These calculated values have been blurred a little, so none is exact.

The approximate r2SCAN segregation energy (from the interior of Al0.25Ga0.75As) for the Al0.25Ga0.75As/GaAs(001) heterojunction with an interfacial N_As defect (sheet concentration of 1.56×10¹⁴ atoms/cm²) is -0.01 eV.
For a nearest-neighbor F_N–Si_Ga pair in GaN, the lowest energy found relative to the nearest pair (charge +3, 3.74 Å apart) expected from approximate r2SCAN is about -0.57 eV.
Estimated valence offset (film less substrate) for a hexagonal GaS(0001)/6H SiC(0001)B stack (approximate r2SCAN+rVV10 with HSE06 band edges): -0.56 eV.
With exchange and correlation described by approximate r2SCAN (Ansatz, on a learned potential's structure, mesh ang: 45), the segregation energy per defect for a Σ5(310) grain boundary in Cu with S in hole 1 and O for its roomy atom is about -1.2 eV.
Note on a nearest-neighbor N_O–V_O pair in monoclinic HfO2 (P2_1/c, #14): metastable transition level below conduction band (+3/+2) with approximate HSE06 is 3.92 eV.
When ZrSe2 on PtSe2 (remark: this method failed a lab check: barrier for holes) is treated with approximate r2SCAN+rVV10 with HSE06 band edges, the hole barrier from the lower sheet into the upper is -0.47 eV.
With exchange and correlation described by approximate r2SCAN with HSE06 band edges, the electron barrier for the ZrB2/β-Ga2O3(-201) interface (remark: this method failed its lab check) is -0.3 eV.
Within approximate r2SCAN, the binding energy (positive if they attract) (Ge_Si(0) + Mg_Si(-1) → Ge_Si–Mg_Si(-1)) for a nearest-neighbor Ge_Si–Mg_Si pair in 4H-SiC comes to about -0.15 eV.
If you need the migration barrier (within the (0 0 1) plane) for Cl_i diffusion in tetragonal ZrO2 (+1 charge state) (remark: r2SCAN's barrier changed by -1.27 eV from the smaller supercell to the larger, so it may not be converged in the cell's size; With this defect the whole of the smaller supercell can distort from the tetragonal structure, and fall in r2SCAN by 1.2 eV), approximate r2SCAN gives 1.49 eV.
Here the energy relative to the main interface site (in place of Si, in the interior of Si) for the Si0.5Ge0.5/Si(110) heterojunction with S on an interfacial Ge or Si site (sheet concentration of 1.19×10¹⁴ atoms/cm²) (remark: the alloy is an ordered stand-in) is given by approximate HSE06 as 0.06 eV.
Q: What is the approximate HSE06 + SOC hole barrier from the first layer into the second for AlP/In0.75Ga0.25P on GaAs(001)? A: -0.6 eV.
Approximate r2SCAN+rVV10 with HSE06 band edges | SnS2 on WSeTe (remark: unreliable, as it has next to no gap) | electron barrier from the lower sheet into the upper | about -1.9 eV
Here the valence offset (film less substrate) for an orthorhombic FeAs2(010)/cubic GaP(110) stack is given by approximate r2SCAN+rVV10 with HSE06 band edges as about 0.21 eV.
Q: What is the approximate HSE06 metastable transition level above valence band (0/-1) for a nearest-neighbor V_Ti–H_i pair in antiferrodistortive SrTiO3 (remark: sensitive to the host's soft mode; the perfect host can distort, which the reference lacks; the host may rearrange around v_Ti–H_i(0))? A: 1.0 eV.
The approximate HSE06 number for the binding energy (positive if they attract) (between neutral defects) of a nearest-neighbor Ga_As–V_As pair in GaAs (remark: Ga_As–v_As can rearrange into a lower defect; v_As can rearrange into a lower defect) is 1.12 eV.
